(101) Cu2Sr3H2O5 surface (Immm), from the bulk band edges; ML-r2SCAN; ionization potential: 3.3 eV
(010) ZrO3 surface (Aea2), from the bulk band edges; ML-r2SCAN; ionization potential: 6.9 eV
KRbAl4F14 (P2/m), (100) surface, from the bulk band edges; ML-HSE06; ionization potential: 9.9 eV
(010) BiTbSr2I2O4 surface (Pna21), from the bulk band edges; ML-HSE06 (remark: 4f levels left out); ionization potential: 6.6 eV